Estimates from a network trained on simulations (not first-principles results)

ML-r²SCAN+rVV10 with HSE06 band edges gives orthorhombic CaTiO₃ (010) contacted by C49 ZrSi₂ (010) (remark: this method failed a lab check) an electron barrier of 0.27 eV.
ML-r²SCAN+rVV10 with HSE06 band edges gives P63/mmc Ti2InN(0001) on Fm-3m CaSe(100) (remark: this method failed a lab check) an electron barrier of 0.09 eV.
ML-r²SCAN+rVV10 with HSE06 band edges gives chalcopyrite CuBS₂ (101) contacted by rhombohedral Bi (011̄2) (remark: this method failed a lab check) an electron barrier of 1.76 eV.
ML-r²SCAN+rVV10 with HSE06 band edges gives monoclinic PbTi₃O₇ (001) contacted by tetragonal MoO₂ (001) (remark: this method failed a lab check) an electron barrier of 0.95 eV.
ML-r²SCAN+rVV10 with HSE06 band edges predicts that tetragonal RbAlF₄ (001) contacted by cubic VN (100) (remark: this method failed a lab check) has an electron barrier of 5.30 eV.
ML-r²SCAN+rVV10 with HSE06 band edges gives tetragonal K₂PtCl₄ (111) contacted by hexagonal CrSb (101̄0) (remark: this method failed a lab check) an electron barrier of 0.99 eV.
ML-r²SCAN+rVV10 with HSE06 band edges gives orthorhombic PdSe₂ (001) contacted by D03 LaMg₃ (100) (remark: this method failed a lab check) an electron barrier of 0.31 eV.
ML-r²SCAN+rVV10 with HSE06 band edges gives P-3m1 SiTe2(10-10) on P63mc GaN(11-20) (remark: this method failed a lab check) an electron barrier of 1.35 eV.
ML-r²SCAN+rVV10 with HSE06 band edges gives orthorhombic Li₂PdO₂ (011) contacted by orthorhombic Cu₂SnTe₃ (121) (remark: this method failed a lab check) an electron barrier of 1.56 eV.
ML-r²SCAN+rVV10 with HSE06 band edges gives cubic Y₃Al₅O₁₂ (100) contacted by hexagonal Mg (0001) (remark: this method failed a lab check) an electron barrier of 1.30 eV.
ML-r²SCAN+rVV10 with HSE06 band edges gives tetragonal Cu₂ZnGeSe₄ (101) contacted by hexagonal Re (0001) (remark: this method failed a lab check) an electron barrier of 0.13 eV.
ML-r²SCAN+rVV10 with HSE06 band edges predicts that cubic LaAlO₃ (110) contacted by β-Co (110) (remark: this method failed a lab check) has an electron barrier of 1.15 eV.